ML-r2SCAN meta-GGA gives AlIrHfMg (P4mm, no. 99) an interband part of Im ε(ω) at a photon energy of 1 eV of 24.5.